Estimates, from a fitted model

For each compound: ML-estimated elastic stiffness c_11 [GPa]; ML-estimated polycrystalline Young's modulus [GPa]; ML-estimated total thermal conductivity [W/(m K)]; ML-estimated formation enthalpy [eV/at.]; ML-estimated Debye θ [kelvins]
Rb3Li3Eu4H6Cl8 = 53 37.8 1.5 -1.7 232